Surrogate-model predictions

rutile GeO<sub>2</sub> (P4<sub>2</sub>/mnm), selenium substitutional on oxygen complexed with a silicon substitutional on germanium (SeO–SiGe) by estimated hybrid DFT (HSE06) => E<sub>b</sub> (Se<sub>O</sub><sup>2+</sup> + Si<sub>Ge</sub><sup>0</sup> ⇌ (Se<sub>O</sub>-Si<sub>Ge</sub>)<sup>2+</sup>, energy cost of separating the pair) 0.16 eV
diamond cubic Si, palladium at a substitutional site complexed with nitrogen in an interstitial position (Pd<sub>Si</sub>–N<sub>i</sub>) by ML-predicted hybrid DFT (HSE06) => E<sub>b</sub> (Pd<sub>Si</sub><sup>-</sup> + N<sub>i</sub><sup>0</sup> ⇌ (Pd<sub>Si</sub>-N<sub>i</sub>)<sup>-</sup>, energy cost of separating the pair) 1.5 eV